Rough figures, taken from calculations and perturbed at random

| Compound | Space group | Case | Method | Remark | Result |
|---|---|---|---|---|---|
| wurtzite AlN | - | nearest-neighbor pair of a vacancy on the N site and a B atom occupying an Al site | approximate HSE06 | B_Al–v_N can rearrange into a lower defect | complex binding energy with E_F at mid-gap 1.09 eV |
| zinc-blende ZnSe | F-43m | Al_Zn-V_Se complex | approximate HSE06 | the host may rearrange around Al_Zn–v_Se(0) | neutral complex dissociation energy 0.15 eV |
| GaSb-I | - | Te_Sb substitutional defect in the first coordination shell of an empty Ga lattice site | approximate HSE06 | - | pair binding energy at total charge -2 1.33 eV |
| rutile GeO2 | - | F_O-Ga_Ge pair | approximate HSE06 | - | binding energy (attraction positive) for F_O(+1) + Ga_Ge(-1) → F_O–Ga_Ge(0) 0.9 eV |
| alpha-quartz SiO2 | P3221 | S occupying one O site paired with the Li_i defect at nearest-neighbour distance | approximate HSE06 | the host may rearrange around S_O–Li_i(0) | charge-neutral pair binding energy 0.08 eV |
| monoclinic HfO2 | - | nearest-neighbor pair of an extra, interstitial nitrogen atom and silicon on the hafnium site | approximate HSE06 | N_i can rearrange into a lower defect | energy released by the reaction Si_Hf(0) + N_i(+2) → Si_Hf–N_i(+2) 2.22 eV |
| cubic GaAs | - | nearest-neighbour configuration of substitutional Ga on the As site and S substituting for As | approximate HSE06 | - | association energy for Ga_As(0) + S_As(+1) → Ga_As–S_As(+1) -0.12 eV |
| wurtzite BeO | - | nearest-neighbor pair of Li on the Be site and Li in place of one Be atom | approximate HSE06 | - | energy lowering upon pairing, Li_Be(-1) + Li_Be(0) → Li_Be–Li_Be(-1) -0.04 eV |